Estimated by a model fitted to DFT

estimated r2SCAN+rVV10 predicts that the GeSe(001) [Pnma]/CdSe(110) [F-43m] interface has a work of separation of 0.29 J/m². estimated r2SCAN+rVV10 gives P-31m CaSb2O6(10-12) on Fm-3m Rb2TeCl6(100) a work of separation of 0.34 J/m². estimated r2SCAN+rVV10 predicts that Pnma Ir2Si(010) on Pm-3m LuMg(100) has a work of separation of 4.39 J/m². estimated r2SCAN+rVV10 gives the Nb2B3(010) [Cmcm]/LaZn(110) [Pm-3m] interface a work of separation of 3.14 J/m². estimated r2SCAN+rVV10 predicts that the Sb2Se3(100) [Pnma]/Cu2S(100) [P43212] interface has a work of separation of 0.5 J/m². estimated r2SCAN+rVV10 predicts that the Ti-terminated 211 MAX-type Ti2SC(0001)/Sb(0001) interface (remark: this method has passed no lab check, and failed one on pairs that react) has a work of separation of 2.32 J/m². estimated r2SCAN+rVV10 gives the ZrO2(100) [Pca21]/InTaO4(010) [P2/c] interface a work of separation of 2.52 J/m². estimated r2SCAN+rVV10 gives the Ta2N(10-10) [P-31m]/MnIr(112) [P4/mmm] interface a work of separation of 4.23 J/m². estimated r2SCAN+rVV10 gives P-3m1 Er2O2Se(01-11) on Fm-3m MnS(100) a work of separation of 1.01 J/m². estimated r2SCAN+rVV10 predicts that the BaTiO3(100) [P4mm]/KMgH3(100) [Pm-3m] interface has a work of separation of 0.96 J/m². estimated r2SCAN+rVV10 gives the PtIn2(110) [Fm-3m]/CuInTe2(110) [I-42d] interface (remark: this method failed a lab check: work of separation) a work of separation of 1.1 J/m². estimated r2SCAN+rVV10 predicts that the Sc2Se3(001) [Fddd]/AlInN2(100) [Pmc21] [wurtzite (11-20)] interface has a work of separation of 0.87 J/m².